Rough figures, taken from calculations and perturbed at random

approximate HSE06 hybrid DFT gives C on O's site next to Ta on Hf's site in monoclinic HfO2 (space group P21/c) a (+2/-1) charge transition level above the VBM of 2.57 eV. approximate HSE06 hybrid DFT gives the hafnium-nitrogen pair (Hf_La–N_O) in hexagonal lanthanum(III) oxide (space group P3̄m1, #164) (remark: a level of Hf_La–N_O(-1) may be missing) a (0/-1) charge transition level above the VBM of 5.19 eV. approximate HSE06 hybrid DFT predicts that the hafnium-oxygen pair (Hf_Al–O_N) in wurtzite aluminum nitride (space group P6₃mc, #186) has a (+1/0) charge transition level above the VBM of 4.36 eV. approximate HSE06 hybrid DFT gives the vacancy-hydrogen pair (V_Al–Hᵢ) in α-aluminium oxide (space group R3̄c, #167) (remark: the host may rearrange around v_Al–H_i(-4); v_Al–H_i(-4) may not be converged) a (-2/-4) charge transition level above the VBM of 7.1 eV. approximate HSE06 hybrid DFT predicts that F on O's site next to Si on Hf's site in HfSiO4 (space group I41/amd) has a (+2/+1) charge transition level above the VBM of 0.22 eV. approximate HSE06 hybrid DFT predicts that the magnesium-zinc pair (Mg_Ga–Zn_Ga) in zinc-blende gallium(III) phosphide (space group F4̄3m, #216) has a (-1/-2) charge transition level above the VBM of 0.67 eV. approximate HSE06 hybrid DFT predicts that the titanium-vacancy pair (Ti_Si–V_N) in beta-silicon nitride has a (+3/+1) charge transition level above the VBM of 0.62 eV. approximate HSE06 hybrid DFT predicts that a sulfur vacancy in 2H-molybdenum(IV) sulfide has a (-1/-2) charge transition level above the VBM of 1.03 eV. approximate HSE06 hybrid DFT gives the gold-gallium pair (Au_Si–Ga_Si) in diamond cubic silicon (space group Fd3̄m, #227) a (-1/-2) charge transition level above the VBM of 1.55 eV.